Crystal  Space group  Theory  Formation energy [eV/atom]
Li2Se3  Cmc21  ML-HSE06+D3  -0.8
monoclinic La$_{6}$Ge$_{2}$PS$_{3}$  C2/m  ML-r2SCAN+rVV10  -1.9
tetragonal Y$_{5}$PdRh$_{4}$  P4/mmm  ML-r2SCAN  -0.9
tetragonal AgCuZnAlS$_{4}$  I-4  ML-r2SCAN  -0.7